Surrogate-model predictions

Task: estimate the ML-estimated r2SCAN+rVV10 result for Cd(0001) on Mo-ended Mo3Si(001) (A15 structure) (remark: this method has passed no lab check, and failed one on pairs that react).
Answer: work of separation 2.21 J/m²

Task: estimate the ML-estimated r2SCAN+rVV10 result for Ru5Si3(100) grown on Ag2BaGeS4(110) (remark: this method failed a lab check: work of separation).
Answer: work of separation 2.04 J/m²

Q: What does ML-estimated r2SCAN+rVV10 give for NbRu(101) grown on DyH2(111)?
A: The work of separation is 2.65 J/m².

Q: What does ML-estimated r2SCAN+rVV10 give for P4/mbm Mo3B2(100) on Pm-3m TmIn3(110)?
A: The work of separation is 3.16 J/m².

Q: What does ML-estimated r2SCAN+rVV10 give for the K(110)–NbO(110) interface (remark: this method has passed no lab check, and failed one on pairs that react)?
A: The work of separation is 0.91 J/m².

Task: estimate the ML-estimated r2SCAN+rVV10 result for Ta3B2(111) grown on CdGeAs2(110) (remark: this method failed a lab check: work of separation).
Answer: work of separation 2.88 J/m²

Q: What does ML-estimated r2SCAN+rVV10 give for Im-3m Li(100) on P213 RuSi(110) (remark: this method failed a lab check: work of separation)?
A: The work of separation is 2.59 J/m².

Q: What does ML-estimated r2SCAN+rVV10 give for TiSe(10-10) grown on Mg(10-10)?
A: The work of separation is 0.93 J/m².

Task: estimate the ML-estimated r2SCAN+rVV10 result for CdTe(110) grown on MnF2(110).
Answer: work of separation 0.38 J/m²

Task: estimate the ML-estimated r2SCAN+rVV10 result for Fe2B(101) grown on BaMoO3(100).
Answer: work of separation 2.59 J/m²

Q: What does ML-estimated r2SCAN+rVV10 give for Pmmn CuTe(001) on Pnma TiB(101)?
A: The work of separation is 2.4 J/m².

Task: estimate the ML-estimated r2SCAN+rVV10 result for NiSb(0001) grown on LaMg2(111).
Answer: work of separation 3.09 J/m²

Q: What does ML-estimated r2SCAN+rVV10 give for Rh2O3(001) grown on SiC(110) [F-43m]?
A: The work of separation is 4.27 J/m².

Task: estimate the ML-estimated r2SCAN+rVV10 result for WSi2(001) grown on Hf(10-10).
Answer: work of separation 4.43 J/m²

Task: estimate the ML-estimated r2SCAN+rVV10 result for LaH2(110) grown on ZnSiAs2(101) (remark: this method failed a lab check: work of separation).
Answer: work of separation 1.54 J/m²

Q: What does ML-estimated r2SCAN+rVV10 give for the Au(001)–PdSi(011) interface (remark: this method has passed no lab check, and failed one on pairs that react)?
A: The work of separation is 2.53 J/m².

Task: estimate the ML-estimated r2SCAN+rVV10 result for Pd7Se4(010) grown on NiSi(001).
Answer: work of separation 2.81 J/m²

Q: What does ML-estimated r2SCAN+rVV10 give for Au(100) grown on Ti5Al2C3(0001)?
A: The work of separation is 4.37 J/m².

Task: estimate the ML-estimated r2SCAN+rVV10 result for CuAl(10-1) grown on Ta(100).
Answer: work of separation 3.9 J/m²

Task: estimate the ML-estimated r2SCAN+rVV10 result for Pt(100) grown on LaRh2(110).
Answer: work of separation 4.02 J/m²

Q: What does ML-estimated r2SCAN+rVV10 give for Ni2Ge(001) grown on Pd4S(100)?
A: The work of separation is 3.61 J/m².

Q: What does ML-estimated r2SCAN+rVV10 give for Ga(010) on B-ended AlB2(0001) (aluminium diboride structure) (remark: this method has passed no lab check, and failed one on pairs that react)?
A: The work of separation is 2.05 J/m².

Q: What does ML-estimated r2SCAN+rVV10 give for AuSn(0001) grown on Sr3V2O8(0001) (remark: this method failed a lab check: work of separation)?
A: The work of separation is 0.66 J/m².

Task: estimate the ML-estimated r2SCAN+rVV10 result for LaTe(100) grown on Ti3AlN(100).
Answer: work of separation 1.26 J/m²

Q: What does ML-estimated r2SCAN+rVV10 give for TaTe2(20-1) grown on PtS2(0001) (remark: this method failed a lab check: work of separation)?
A: The work of separation is 0.36 J/m².

Q: What does ML-estimated r2SCAN+rVV10 give for AlGaAs2(100) [zincblende (110)] grown on LiZnP(110)?
A: The work of separation is 1.72 J/m².

Task: estimate the ML-estimated r2SCAN+rVV10 result for P63/mmc ZrNi3(10-10) on I-42m Ag2ZnSnS4(001) (remark: this method failed a lab check: work of separation).
Answer: work of separation 2.2 J/m²

Task: estimate the ML-estimated r2SCAN+rVV10 result for Rh(111) grown on Ti9Se2(010).
Answer: work of separation 3.92 J/m²

Q: What does ML-estimated r2SCAN+rVV10 give for Ti6O(0001) grown on PdGe(101)?
A: The work of separation is 3.82 J/m².

Q: What does ML-estimated r2SCAN+rVV10 give for Pm-3n Mo3Ga(110) on P42/mnm TaO2(100)?
A: The work of separation is 2.41 J/m².

Q: What does ML-estimated r2SCAN+rVV10 give for the Ba(110)–Si-terminated Mo3Si(110) interface (remark: this method has passed no lab check, and failed one on pairs that react)?
A: The work of separation is 2.11 J/m².

Task: estimate the ML-estimated r2SCAN+rVV10 result for Pbcn Mo2C(101) on P63/mmc MnBi(10-10).
Answer: work of separation 2.56 J/m²